Estimated by a model fitted to DFT

The interstitial Zn atom [0] in tetragonal SrTiO3 was studied in surrogate HSE06, where its energy barrier for diffusion (excluding formation) equals 1.13 eV.

Hf migration by the vacancy mechanism in C [Fd-3m] (diamond-cubic, on C's site, paired with a vacancy of C, charge +1) was studied in surrogate HSE06, where its long-range migration barrier equals 7.88 eV.

Interstitially diffusing Nb [+3] in zircon, ZrSiO4 was studied in ML-estimated HSE06, where its long-range migration barrier equals 0.8 eV.

Vacancy-mediated boron diffusion in GaP [F-43m] (zinc-blende, on Ga's site, paired with a vacancy of Ga, charge -3) was studied in surrogate r2SCAN, where its activation energy for migration equals 2.34 eV.

Within ML-predicted HSE06, Cd_int in charge state 0 in La2O3 [P-3m1] (hexagonal) is found to have a hopping barrier for long-range diffusion of 0.68 eV.

I on As moving with a neighbouring V_As carrying total charge +1 in zinc-blende AlAs was studied in estimated r2SCAN, where its migration barrier equals 3.15 eV.

Within estimated HSE06, Be atom at an interstitial site carrying total charge 0 in orthorhombic Si2N2O is found to have a diffusion barrier of 1.2 eV.

Within ML-HSE06, the +3 state of Mn_int in SiC [P63mc] (4H) is found to have a diffusion barrier of 2.93 eV.

The Cr interstitial carrying total charge +3 in LaAlO3 [R-3c] (rhombohedral) was studied in ML-estimated r2SCAN, where its hopping barrier for long-range diffusion equals 1.91 eV.

Within ML-estimated HSE06, Lu_int carrying total charge +1 in zinc-blende InP is found to have a migration enthalpy of 1.26 eV.

Within ML-r2SCAN, interstitially diffusing Mn carrying total charge +2 in BAs (zinc-blende) is found to have a migration energy of 1.9 eV.

Diffusing Sb interstitials, q = +3 in fluorite CaF2 was studied in estimated r2SCAN, where its energy barrier for diffusion (excluding formation) equals 1.91 eV.

Mobile interstitial Mo carrying total charge +4 in GaN (wurtzite) was studied in surrogate HSE06, where its migration enthalpy equals 1.88 eV.

Te migration by the vacancy mechanism in SnO2 [P42/mnm] (rutile, on O's site, paired with a vacancy of O, charge +2) was studied in ML-r2SCAN, where its migration energy equals 2.66 eV.

Within estimated r2SCAN, mobile interstitial Ga carrying total charge +1 in SiO2 (α-quartz) is found to have a diffusion barrier of 0.28 eV.

Within surrogate r2SCAN, interstitial ruthenium diffusion in YOF [R-3m] (rhombohedral, charge 0) is found to have a hopping barrier for long-range diffusion of 1.75 eV.

Pd migration by the interstitial mechanism in WS2 [P63/mmc] (bulk 2H, charge +1) was studied in ML-estimated r2SCAN, where its migration barrier equals 0.69 eV.

Interstitial Si diffusion in Al2O3 [C2/m] (θ-phase, charge +2) was studied in surrogate r2SCAN, where its activation energy for migration equals 0.94 eV.

Within surrogate HSE, diffusion of silicon-site vanadium via silicon vacancies in silicon (+1 charge state) is found to have a migration barrier of 1.74 eV.

Within surrogate r2SCAN, interstitial B diffusion in Ga2O3 [C2/m] (β-phase, charge -1) is found to have an activation energy for migration of 1.68 eV.

Within ML-predicted HSE06, migration of interstitial N in Cu2O [Pn-3m] (cuprite, charge -1) is found to have an activation energy for migration of 1.24 eV.

Within ML-r2SCAN, interstitial Au atoms, q = -1 in ZnSe (zinc-blende) is found to have a diffusion barrier of 0.73 eV.

Within surrogate HSE06, Ru interstitial in charge state 0 in BN [F-43m] (zinc-blende) is found to have a hopping barrier for long-range diffusion of 2.14 eV.

F(Cu) diffusing via V(Cu) in fcc Cu was studied in ML-estimated r2SCAN, where its migration barrier equals 0.8 eV.

Interstitial Zn with charge +2 in monoclinic ZrO2 was studied in estimated HSE06, where its long-range migration barrier equals 2.19 eV.

The interstitial Zr atom carrying total charge +2 in rutile TiO2 was studied in ML-predicted r2SCAN, where its activation energy for migration equals 1.65 eV.

Se(O) diffusing via V(O), q = 0 in Sc2O3 [Ia-3] (bixbyite) was studied in ML-predicted r2SCAN, where its activation energy for migration equals 2.96 eV.

The interstitial Al atom carrying total charge +1 in ZnTe (zinc-blende) was studied in estimated HSE06, where its migration barrier equals 1.01 eV.

Interstitial gold diffusion in LiTaO3 [R3c] (rhombohedral, charge +2) was studied in ML-estimated r2SCAN, where its rate-limiting migration barrier equals 1.43 eV.

The Te_O–V_O complex [0] in litharge-type SnO was studied in estimated HSE06, where its long-range migration barrier equals 2.53 eV.

Hf(N) diffusing via V(N) in TiN [Fm-3m] (rock-salt) was studied in estimated r2SCAN, where its migration energy equals 4.27 eV.

Phosphorus migration by the interstitial mechanism in Y2O3 [Ia-3] (bixbyite, charge +5) was studied in estimated r2SCAN, where its migration barrier equals 2.79 eV.